# Neural-network predictions for known or invented materials

With ML-r2SCAN, averaged at 300 K, over all directions, we obtain for Ga₂Ca₃O₆ (space group I4/mmm) an average effective mass of holes of 1.12 m_e.